At the ML-HSE06 level, the (01-1) surface of Hf7 O16 Si1 (space group P-1) (from the bulk band edges) shows an ionization potential of 7.9 eV.

At the ML-r²SCAN+rVV10 level, the (101) surface of La1 S3 Y1 (space group Pnma) (from the bulk band edges) shows an ionization potential of 5.7 eV.

At the ML-HSE06 level, the (331) surface of Pt1 Rb2 (space group Fm-3m) (from the bulk band edges) shows an ionization potential of 3.4 eV.

According to ML-HSE06, the (110) surface of Ir1 O6 Sc2 (space group P4_2/mnm) (from the bulk band edges) has an ionization potential of 7.8 eV.

According to ML-HSE06, the (10-2) surface of Cu1 Mg2 O8 P2 (space group P2_1/c) (from the bulk band edges) has an ionization potential of 8.3 eV.

According to ML-r²SCAN+U, the (111) surface of Co1 La2 O6 Zr1 (space group C2/c) (from the bulk band edges) has an ionization potential of 5.3 eV.

At the ML-r²SCAN+rVV10 level, the (001) surface of Ba2 S4 Sn1 (space group Pnma) (from the bulk band edges) shows an ionization potential of 4.9 eV.

At the ML-r2SCAN level, the (10-11) surface of F6 Tc1 Zn1 (space group R-3) (from the bulk band edges) shows an ionization potential of 8.3 eV.